Estimates for ideal, clean interfaces

Ce(001) deposited on MoN(101̄0)
functional: ML-predicted r²SCAN+rVV10
remark: this method has passed no lab check, and failed one on pairs that react
work of separation: 3.17 J/m²

film of BAs(111)A on NaTmS₂(0001)
functional: ML-predicted r²SCAN+rVV10
work of separation: 0.42 J/m²

Pm-3m RbAu(110) on F-43m CuBr(110)
functional: ML-predicted r²SCAN+rVV10
work of separation: 0.48 J/m²

film of Ni₃S₂(101̄1) on Tc(0001)
functional: ML-predicted r²SCAN+rVV10
work of separation: 2.96 J/m²

film of CaAg(111) on SrMg(110)
functional: ML-predicted r²SCAN+rVV10
work of separation: 1.1 J/m²

P42/mnm MoO2(001) on Pnma MoGe2(101)
functional: ML-predicted r²SCAN+rVV10
work of separation: 2.25 J/m²

film of TiIr₃(110) on La₂Zr₂O₇(110)
functional: ML-predicted r²SCAN+rVV10
remark: this method failed a lab check: work of separation
work of separation: 1.51 J/m²

film of CrSb(101̄0) on Mg(0001)
functional: ML-predicted r²SCAN+rVV10
work of separation: 1.38 J/m²

film of Co₂B(101) on Mo₃B₂(100)
functional: ML-predicted r²SCAN+rVV10
work of separation: 4.56 J/m²

film of tetragonal PbTiO₃(210) on CoCr₂O₄(100)
functional: ML-predicted r²SCAN+rVV10
work of separation: 2.32 J/m²

film of TiSi₂(021) (Cmcm) on CaWO₄(112)
functional: ML-predicted r²SCAN+rVV10
remark: this method failed a lab check: work of separation
work of separation: 0.68 J/m²

Pmmn Cu3Al(001) on Fm-3m Li2S(111)
functional: ML-predicted r²SCAN+rVV10
remark: this method failed a lab check: work of separation
work of separation: 0.65 J/m²